BaAgAsO4 [C2/c, monoclinic] | ML-r²SCAN | electron effective mass m*: 0.5 m_0